Machine-learning estimates, not calculations

Compound; Functional; Remark; Ideal work of separation [J m⁻²]
film of Pnnm CrB4(100) on R-3m LiCoO2(0001); ML-r2SCAN+rVV10; this method failed a lab check: work of separation; 2.26
film of Fd-3m CoAl2O4(100) on P4mm PbTiO3(100); ML-r2SCAN+rVV10; -; 2.23
Pm-3m MgAg(100) on F-43m BeS(110); ML-r2SCAN+rVV10; this method failed a lab check: work of separation; 0.64
NbC(001)–CuAu(101) interface; ML-r2SCAN+rVV10; this method has passed no lab check, and failed one on pairs that react; 1.95
film of P6_3/mmc Zr(0001) on P6_3/mmc WS2(0001); ML-r2SCAN+rVV10; this method failed a lab check: work of separation; 2.36
OsO2(110)–Cr(110) interface; ML-r2SCAN+rVV10; this method has passed no lab check, and failed one on pairs that react; 3.97
CuAu(101) on La2SiO5(−101) (X1 oxyorthosilicate structure); ML-r2SCAN+rVV10; this method failed a lab check: a work of adhesion's change between two substrates; 0.93
P6/mmm NbB2(10-11) on Fm-3m CoSi2(111); ML-r2SCAN+rVV10; -; 2.59
film of Pmmn CuTe(001) on R-3m ScAlCO(01-12); ML-r2SCAN+rVV10; this method failed a lab check: work of separation; 0.5
film of P6_3/mmc CuAlO2(10-10) on Cmc2_1 BaMgF4(010); ML-r2SCAN+rVV10; -; 0.41
P63/mmc Sr(0001) on I4/mcm RbN3(100); ML-r2SCAN+rVV10; this method failed a lab check: work of separation; 0.61
film of R-3 ZnTiO3(10-14) on I-42d SiO2(001); ML-r2SCAN+rVV10; -; 2.32